| Crystal | Space group | Method | Remark | Result |
|---|---|---|---|---|
| cubic SrCu<sub>2</sub>O<sub>2</sub> | Fm-3m | ML-r²SCAN | - | electronic permittivity 5.33 |
| orthorhombic La<sub>4</sub>AsC<sub>2</sub>O | Cmcm | ML-r²SCAN+rVV10 | - | formation energy -1.33 eV per atom |
| hexagonal BiTi<sub>4</sub>N<sub>2</sub>S | P-6m2 | ML-HSE06 | - | predicted band gap 0.00 eV |
| amorphous Zr60Bi20Hf20 oxide | - | ML-r²SCAN+rVV10 | a learned potential made the glass | density 7.00 g/cm³ |
| P42/mnm IrO2(110) on F-43m BeTe(110) | - | ML-r²SCAN+rVV10 | this method failed a lab check | work of separation 1.92 J/m² |
| interface of GaSb<sub>0.5</sub>As<sub>0.5</sub> with In<sub>0.375</sub>Al<sub>0.625</sub>As<sub>0.875</sub>Sb<sub>0.125</sub>, (001) orientation, at the in-plane lattice constant of InP | - | ML-HSE06 with spin–orbit coupling | this method failed a lab check | electron barrier from the first layer into the second 0.16 eV |
| melt-quenched amorphous Ge<sub>28</sub>Se<sub>60</sub>Te<sub>12</sub> | - | ML-r²SCAN+rVV10 | a learned potential made the glass | Young's modulus 14.9 GPa |
| rhombohedral ZrPd<sub>4</sub>Ca<sub>3</sub> | R-3m | ML-r²SCAN | - | formation energy -0.68 eV per atom |
| monoclinic Zr<sub>2</sub>O<sub>3</sub>Te | P2<sub>1</sub>/c | ML-r²SCAN+rVV10 | - | hole mass 0.60 m_e |
| NiSi<sub>3</sub>P<sub>4</sub>(102)/YTaO<sub>4</sub>(001) heterojunction | - | ML-r²SCAN+rVV10 with HSE06 band edges | - | valence offset (film less substrate) 4.23 eV |
| tetragonal Cu<sub>3</sub>CoS<sub>4</sub> | I-42m | ML-optB86b-vdW | - | formation energy -0.29 eV per atom |
| tetragonal NaYO<sub>2</sub> | P4<sub>1</sub>2<sub>1</sub>2 | ML-r²SCAN+U | - | mean electron effective mass 0.49 electron masses |
| VPd<sub>3</sub>/InAlAs<sub>2</sub>(001) Schottky junction | - | ML-r²SCAN with HSE06 band edges | this method failed a lab check | electron barrier 0.64 eV |
| GeSe(001)/cubic CdS(110) heterojunction | - | ML-r²SCAN+rVV10 with HSE06 band edges | - | valence offset (film less substrate) 1.46 eV |
| interface of Mg<sub>0.375</sub>Hg<sub>0.625</sub>Te with Al<sub>0.4375</sub>In<sub>0.5625</sub>P, (001) orientation, at the in-plane lattice constant of CdTe | - | ML-HSE06 with spin–orbit coupling | this method failed a lab check | hole barrier from the first layer into the second 0.04 eV |
| Ti₄NiTb | C2/m | ML-r²SCAN | - | bulk modulus 99 GPa |